ML estimates for possibly hypothetical materials (not first-principles results).

crystal, space group, system, method, energy required to interchange two atoms on nearby lattice sites [eV]
Ta2VCrCoRu, "Pmmm, #47", "Ta–V antisite pair, charge: 0", ML-r²SCAN, 0.0